* HfCaN<sub>2</sub> [R-3m], at 300 kelvin: ML-DFT (r2SCAN) isotopically pure lattice thermal conductivity 15.0 W/(m K)
* CaSiO<sub>3</sub> [C2/c], Mg incorporated on the O sublattice (MgO): ML-hybrid DFT (HSE06) (remark: further charges may be stable) transition level above valence band (+1/0) 4.78 eV